All results below come from a machine-learned surrogate that estimates what the named method would give; none is a calculation or measurement. Some random noise has been added.

ML-estimated r2SCAN | the P-on-Ge substitution at an interface site in the Pd2Si/Ge(111) stack (remark: an idealized interface) | solute segregation energy (energy with the dopant at its preferred interface site less that with it in the semiconductor) | -1.0 eV
For reference, the ML-estimated HSE06 total vacancy-dopant binding energy for the dopant-decorated vacancy MgTe3V in Ge (Fd-3m) (remark: all defects neutral) is 8.4 eV.
Question: For Nb2O5(110) (B-type pentoxide structure) coated with Ir(111), with F at an areal density of 2.7 nm^-2 at the boundary (remark: not checked against measurements), what is the film-substrate work of separation (including relaxation, with the impurity remaining on the surface where it is more stable) in ML-estimated r2SCAN? Answer: 0.81 J/m2.
As for a film of Re(0001) on ZnO(10-10) (wurtzite structure) with an amount of N equivalent to 0.80 ML at the interface (remark: not checked against measurements), the relaxed interfacial work of separation with ML-estimated r2SCAN comes out at 0.4 J/m².
The ML-estimated r2SCAN prediction for the minimum segregation energy (interface minus semiconductor interior, at the most favourable site) of Hf3Ge2 on Si(001) with one S atom in an interstitial position at the interface (remark: an idealized interface) is -2.49 eV.
Evaluating the binding energy (neutral pair relative to its separate neutral parts, positive if bound) for a defect pair in monoclinic HfO2 with the Pd interstitial next to a single Cr interstitial with ML-estimated HSE06 gives 0.9 eV.
Entry for a layer of RuAl(110) on a substrate of TaB(111) (CrB structure) with S at a coverage of 0.19 ML sandwiched between them (remark: not checked against measurements): ML-estimated r2SCAN relaxed work of separation (impurity left on the energetically preferred surface) = 2.2 J/m2.
The ML-estimated r2SCAN energy of segregation (dopant at the optimal interface site minus dopant in the semiconductor) for a single Cl interstitial where Cr meets Si(001) (remark: an idealized interface) is -1.6 eV.
The table lists the ML-estimated HSE06 pair stabilization energy (energy saved by combining two neutral defects into a neutral complex) for the first-neighbour pair formed by N at a site normally held by O and Sc at an interstitial site in HfO2 (Pca21) as 4.8 eV.
Next is the first-neighbour pair formed by the Sc_La substitutional defect and one Ti atom in an interstitial position in La2O3, where ML-estimated HSE06 puts the binding energy (neutral pair relative to its separate neutral parts, positive if bound) at 1.9 eV.
